Machine-learning estimates:

According to ML-r2SCAN+rVV10 with HSE06 band edges, a TmAu(110)/rhombohedral GeTe(11-20) Schottky contact (remark: this method failed a lab check; 4f levels left out) has an n-SBH of 0.48 eV.
At the ML-r2SCAN level, the (001) surface of BaGdO2F (space group Pnma) shows a surface energy per unit area of 0.76 J m⁻².
According to ML-HSE06 with spin–orbit coupling, the interface of InAlP (In content 56.25%) with AlAsSb (Sb content 12.5%), (001) orientation, at the in-plane lattice constant of InP (remark: this method failed a lab check) has an Ev(In0.5625Al0.4375P) - Ev(AlAs0.875Sb0.125) of -0.30 eV.
At the ML-HSE06 level, Sr on Ag's site in Ag2InGaO4 (space group P-3m1) (remark: further charges may be stable) shows a (1+/0) level relative to the valence band maximum of 1.70 eV.
At the ML-r2SCAN+rVV10 with HSE06 band edges level, 1L-BiOI contacted by Ti3C2Cl2 (remark: this method failed a lab check) shows an n-SBH of -0.11 eV.
According to ML-r2SCAN+rVV10, BaCrS3 (space group P63/mmc) has a G of 21.0 GPa.
At the ML-r2SCAN level, the (10-10) surface of Li2ZnGe (space group P63/mmc) shows a surface energy per unit area of 0.70 J m⁻².
According to an ML model of the study of adsorption in HSE06 (starting from r2SCAN+rVV10's structures), the (10-13) surface of Cs2VSe3 (space group P63/mmc) has a hydrogen adsorption energy calculated with the HSE06 hybrid functional of 0.08 eV.
According to ML-r2SCAN, the neutral yttrium vacancy (V_Y) in Pd8Cu4Y (space group I4/mmm) (in the yttrium-rich limit) has a ΔEf of 5.06 eV.
According to ML-r2SCAN+rVV10, cubic ZnS(110) on top of ZnAs(001) (remark: this method failed a lab check) has a work of separation of 0.57 J m⁻².
According to ML-r2SCAN, Ag5ZnYCa6 (space group P1) has a G of 15.8 GPa.
According to ML-PBEsol, the Cu2ZrP2 (0001) surface (space group P-3m1) has a vacuum work function of 4.51 eV.
According to ML-r2SCAN with HSE06 band edges, the Sc5Pb3/GaN(10-10) metal-semiconductor junction (remark: this method failed a lab check) has an n-SBH of 0.64 eV.
At the ML-r2SCAN with hybrid band edges level, amorphous Be0.8Hf0.2O0.87N0.22 on Ge (remark: a learned potential made the glass; this method failed a lab check) shows a conduction-edge offset (Be0.8Hf0.2O0.87N0.22 relative to Ge) of 3.04 eV.
According to ML-r2SCAN, Mg3Sn2Ge4Ir3 (space group P1) has a plasma energy ħω_p of 2.79 eV.
At the ML-r2SCAN+rVV10 level, Rh(111) on W-ended W2B(001) (CuAl2 structure) (remark: this method failed a lab check) shows a work of separation of 6.19 J m⁻².
According to ML-r2SCAN, the neutral carbon vacancy (V_C) in H14C19SN4 (space group P1) (in the carbon-rich limit) has a ΔEf of -0.02 eV.
According to ML-r2SCAN, Mg2CdSi3As5 (space group Pnma) has a G of 30.6 GPa.
According to ML-r2SCAN+rVV10, amorphous S32Zn26B23W19 oxide (remark: a learned potential made the glass) has a formation energy relative to the pure elements of -2.09 eV/atom.
At the ML-r2SCAN level, RbY2CuS4 (space group Cmcm) shows a G of 34.6 GPa.
According to ML-r2SCAN+rVV10, a-SiO2-ZnO (molar ratio 82:18) (remark: a learned potential made the glass) has a formation energy relative to the pure elements of -2.77 eV/atom.
At the ML-r2SCAN with HSE06 band edges level, interstitial Hf in CeHf3O8 (space group P1) (in the growth that favours it most) (remark: further charges may be stable) shows a defect formation energy at mid-gap of 1.02 eV.
At the ML-r2SCAN+rVV10 level, the CsClF2 (0001) surface (space group R-3m) shows an ionization energy of 5.84 eV.
According to ML-r2SCAN+rVV10 with HSE06 band edges, F-43m ZnS(110) on Pnma LaRhO3(001), fit 3 has an Ev(ZnS) - Ev(LaRhO3) of -0.33 eV.